| compound | method | remark | ε(0) |
|---|---|---|---|
| Se0.71Te0.23Ga0.06 glass | ML-r²SCAN | a learned potential made the glass | 16 |
| Ta0.87Ge0.13Ox glass | ML-r²SCAN | a learned potential made the glass | 17 |
| aluminum zirconium tellurium oxynitride glass (Al0.57Zr0.35Te0.08O0.858N0.572) | ML-r²SCAN | a learned potential made the glass | 17 |
| B0.48Y0.33Ti0.1Mg0.09O1.5 glass | ML-r²SCAN | a learned potential made the glass | 11 |
| Si0.54P0.24B0.22O2.01 glass | ML-r²SCAN | a learned potential made the glass | 4.0 |
| amorphous Al49Ge41Si10 oxide | ML-r²SCAN | a learned potential made the glass | 8 |
| P0.41Ge0.24Se0.21S0.14 glass | ML-r²SCAN | a learned potential made the glass | 11 |
| Se0.44Ge0.38Te0.18 glass | ML-r²SCAN | a learned potential made the glass | 14 |
| amorphous 49.2TiO2-20.8GeO2-20.8ZrO2-9.3Ta2O5 (mol%) | ML-r²SCAN | a learned potential made the glass | 20 |
| amorphous Si46K39P10Na5 oxide | ML-r²SCAN | a learned potential made the glass | 5.9 |
| Si0.33W0.3Zn0.27Sn0.1O2.03 glass | ML-r²SCAN | a learned potential made the glass | 8 |
| Si0.55Sb0.32S0.13 glass | ML-r²SCAN | a learned potential made the glass | 18 |